Estimated by a model fitted to DFT

crystal, functional, remark, result
LaCuO3(11-20) (R-3c)/AlNbO4(20-1) (C2/m), ML-r2SCAN+rVV10, this method failed a lab check: work of separation, work of interfacial separation 0.89 J/m2
molybdenum disilicide-type WSi2(001) covered by Cd(0001), ML-r2SCAN+rVV10, "this method has passed no lab check, and failed one on pairs that react", work of separation (WoS) 1.58 J/m2
ErMg(100) (Pm-3m)/Ru(10-11) (P6_3/mmc), ML-r2SCAN+rVV10, -, work of interfacial separation 3.97 J/m2
Ag(111) (Fm-3m)/Mg4Ta2O9(0001) (P-3c1), ML-r2SCAN+rVV10, this method failed a lab check: work of separation, work of interfacial separation 0.8 J/m2
Os(0001) on Mo2B(101) (CuAl2 structure), ML-r2SCAN+rVV10, "this method has passed no lab check, and failed one on pairs that react", work of separation (WoS) 5.39 J/m2
LaMg2(110) (Fd-3m)/Th(111) (Fm-3m), ML-r2SCAN+rVV10, -, work of interfacial separation 1.78 J/m2
LuRh2(110) (Fd-3m)/Te(10-10) (P3_121), ML-r2SCAN+rVV10, this method failed a lab check: work of separation, work of interfacial separation 2.69 J/m2
P4/mmm TaRu(110) on P6/mmm ThIr5(0001), ML-r2SCAN+rVV10, -, work of interfacial separation 6.02 J/m2
ZrTe(10-10) (P-6m2)/TiGa3(101) (I4/mmm), ML-r2SCAN+rVV10, -, work of interfacial separation 1.01 J/m2
Au(100) (Fm-3m)/CuAl(11-2) (C2/m), ML-r2SCAN+rVV10, -, work of interfacial separation 2.81 J/m2
ZrN(100) (Fm-3m)/ScS(100) (Fm-3m), ML-r2SCAN+rVV10, -, work of interfacial separation 1 J/m2
LuRh2(110) (Fd-3m)/HoHg(110) (Pm-3m), ML-r2SCAN+rVV10, -, work of interfacial separation 3.32 J/m2
Pm-3m ZrIr3(110) on R-3m PtCoO2(01-12), ML-r2SCAN+rVV10, -, work of interfacial separation 3.03 J/m2
RhTe(10-10) (P6_3/mmc)/Pt(100) (Fm-3m), ML-r2SCAN+rVV10, -, work of interfacial separation 2.39 J/m2
orthorhombic perovskite-type NaTaO3(001) covered by Na(110), ML-r2SCAN+rVV10, this method failed a lab check: a work of adhesion's change between two substrates, work of separation (WoS) 0.78 J/m2
Fm-3m HgF2(111) on R-3m Al4C3(0001), ML-r2SCAN+rVV10, -, work of interfacial separation 1.93 J/m2
YbHg(100) (Pm-3m)/In(110) (I4/mmm), ML-r2SCAN+rVV10, -, work of interfacial separation 1.89 J/m2
Ta2Se3(10-1) (P2_1/m)/Ti3Se4(10-10) (P6_3/m), ML-r2SCAN+rVV10, -, work of interfacial separation 1.3 J/m2
Im-3m Na(110) on P63/mmc NiAs(10-10), ML-r2SCAN+rVV10, -, work of interfacial separation 1.5 J/m2
IrO2(110) (P4_2/mnm)/ScPt3(100) (Pm-3m), ML-r2SCAN+rVV10, -, work of interfacial separation 3.55 J/m2
Fd-3m YIr2(111) on P-3m1 TiS2(0001), ML-r2SCAN+rVV10, this method failed a lab check: work of separation, work of interfacial separation 2.43 J/m2
Zr(10-10) (P6_3/mmc)/Ni3P(110) (I-4), ML-r2SCAN+rVV10, -, work of interfacial separation 3.91 J/m2
MoSi2(110) (I4/mmm)/Nd2O2Se(0001) (P-3m1), ML-r2SCAN+rVV10, this method failed a lab check: work of separation, work of interfacial separation 1.22 J/m2
GaAs(111)A (F-43m)/MgAl2Se4(0001) (R-3m), ML-r2SCAN+rVV10, -, work of interfacial separation 0.33 J/m2
Fe(100) (Im-3m)/Ba3TiS5(001) (I4/mcm), ML-r2SCAN+rVV10, this method failed a lab check: work of separation, work of interfacial separation 0.64 J/m2
P63/mcm Zr5Ge3(10-10) on P6/mmm YB2(11-20), ML-r2SCAN+rVV10, -, work of interfacial separation 3.27 J/m2
Al-terminated 211 MAX-type Ti2AlN(0001) covered by Al(001), ML-r2SCAN+rVV10, "this method has passed no lab check, and failed one on pairs that react", work of separation (WoS) 2.26 J/m2
Im-3m Na(111) on Fm-3m PtIn2(111), ML-r2SCAN+rVV10, -, work of interfacial separation 1.17 J/m2
WSe2(0001) (P6_3/mmc)/LaCuO2(11-20) (R-3m), ML-r2SCAN+rVV10, -, work of interfacial separation 0.42 J/m2
I4/mcm TiSb2(101) on Fd-3m Si(100), ML-r2SCAN+rVV10, this method failed a lab check: work of separation, work of interfacial separation 1.52 J/m2
P42/mnm TaO2(100) on P-62m Pd2Si(11-21), ML-r2SCAN+rVV10, -, work of interfacial separation 1.3 J/m2
WC(10-11) (P-6m2)/PbS(111) (Fm-3m), ML-r2SCAN+rVV10, this method failed a lab check: work of separation, work of interfacial separation 1.94 J/m2